{"formula": "V2Ga5 on ZnO(10-10)", "xc": "ML-r2SCAN meta-GGA", "interface energy [J m-2]": 1.1}
{"formula": "InGaAs2 (110) covered by Sc5Sn3", "xc": "ML-r2SCAN meta-GGA", "interface energy [J m-2]": -0.9}
{"formula": "Si (111) covered by CuAl, with Sb segregated at the interface", "xc": "ML-r2SCAN meta-GGA", "interface energy [J m-2]": 1.0}
{"formula": "CdSe (0001) covered by W", "xc": "ML-r2SCAN meta-GGA", "interface energy [J m-2]": 1.7}
{"formula": "CdTe (001) covered by PtGe", "xc": "ML-r2SCAN meta-GGA", "interface energy [J m-2]": 0.8}
{"formula": "Si (100) covered by Co2Si, with Mg segregated at the interface", "xc": "ML-r2SCAN meta-GGA", "interface energy [J m-2]": 0.6}
{"formula": "CdZnTe2 (001) covered by ScRu", "xc": "ML-r2SCAN meta-GGA", "interface energy [J m-2]": -0.3}
{"formula": "TiIr on In2AsP(110)", "xc": "ML-r2SCAN meta-GGA", "interface energy [J m-2]": 0.6}
{"formula": "Ga2AsSb (001) covered by Ni2In3", "xc": "ML-r2SCAN meta-GGA", "interface energy [J m-2]": 0.8}
{"formula": "ZrOs2 on 6H-SiC(0001)", "xc": "ML-r2SCAN meta-GGA", "interface energy [J m-2]": 1.1}
{"formula": "Ti5Ge3 on AlGaAs2(110)", "xc": "ML-r2SCAN meta-GGA", "interface energy [J m-2]": 0.7}
{"formula": "6H-SiC (000-1) covered by Ti3Cu4", "xc": "ML-r2SCAN meta-GGA", "interface energy [J m-2]": 1.0}